Machine-learning estimates, not calculations

Th(100)/Mo₂B(001) stack | ML-predicted r2SCAN+rVV10 | work of separation: 3.34 J/m²
C54-structured TiSi₂(111) with a Ca(111) overlayer | ML-predicted r2SCAN+rVV10 (remark: this method has passed no lab check, and failed one on pairs that react) | work of separation: 1.96 J/m²